Machine-learning estimates, not calculations

nickel(001)/rutile-structured zinc fluoride (110) interface by surrogate r²SCAN+rVV10 (remark: this method failed a lab check: a work of adhesion's change between two substrates) → work of separation W_sep 1 J m-2
Ba2Nb5O9(001)/scandium arsenide (100) stack by surrogate r²SCAN+rVV10 → work of separation W_sep 1.1 J m-2